Estimates, from a fitted model

Columns: ML-estimated bandgap [eV]; ML-estimated Debye temperature Θ_D [K]; ML-estimated hardness [HV]; ML-estimated Young's modulus [GPa]
Ni3Ga2Te2Se4: 0.70 216 272 64
Ge0.99Si0.01Te: 0.65 212 116 53
KSb2S4: 1.90 188 63 27.3
Zr0.15Ti0.85S3: 1.10 327 317 65
Zn0.4Be0.6Se: 3.88 353 311 104
Hg0.06In0.93S0.07As0.94: 0.49 226 337 65
Sn2KP3: 1.35 257 292 50
Cu4MgGe2Se6: 1.18 250 304 65
GaP0.9Bi0.1 [F-43m]: 1.63 382 769 119
Zr2Ho2Se2O5: 2.41 370 751 157
FeTaGd2O7: 2.49 430 869 206
Cd4GeTe0.1S5.9Ni0.005 [Cc]: 2.45 223 231 48.6
FeHBr2: 3.14 171 118 24.9
BiLi2KCl6: 3.50 196 75 23.8
TiCoSc2O6: 2.16 589 934 214
MgTi0.25C0.75O3: 4.09 649 591 164